Surrogate-model predictions

P6_3/mmc Re(10-10) with an I4/mcm V5Si3(110) overlayer by ML-estimated r2SCAN+rVV10 -> work of separation 5.5 J/m²
Pnma SrCaGe(100) with an I4/mcm V5Si3(100) overlayer by ML-estimated r2SCAN+rVV10 (remark: this method failed a lab check: work of separation) -> work of separation 1.94 J/m²
I4/mmm Cs2HgO2(110) with an I4/m Hf5Te4(110) overlayer by ML-estimated r2SCAN+rVV10 (remark: this method failed a lab check: work of separation) -> work of separation 1.2 J/m²
P6_3/mcm Zr5Al3C(0001) with an I4/mcm CuAl2(110) overlayer by ML-estimated r2SCAN+rVV10 -> work of separation 3.76 J/m²